A fitted model's guesses for possibly hypothetical materials:

CdAg2SiSe2S2 in C2, no. 5 | ML-DFT-r2SCAN | absolute value of the hydrostatic piezoelectric charge coefficient 0.7 pC/N